Formula & Space group & Method & Phonon contribution to the Helmholtz free energy (T = 298 K) [meV per atom] \\
\hline
Cs$_2$H$_{12}$N$_6$Sn & P$\bar{3}$ & ML-r2SCAN+rVV10 & 175 \\
Ag$_2$HfMnTe$_4$ & I$\bar{4}$2m & ML-r2SCAN+rVV10 & -68 \\
ThHSeCl & R3m & ML-r2SCAN+rVV10 & 21 \\
LuSe$_2$V & P4/mmm & ML-DFT-r2SCAN & -35 \\
NdO$_4$Re & P2/c & ML-r2SCAN+U & 34 \\
H$_6$Li$_2$O$_6$Sn & P$\bar{3}$ & ML-r2SCAN+rVV10 & 152 \\
F$_{11}$Fe$_4$O & C2 & ML-r2SCAN+U & 23 \\
Ga$_6$Mo$_2$S$_{15}$ & C2 & ML-DFT-r2SCAN & -1 \\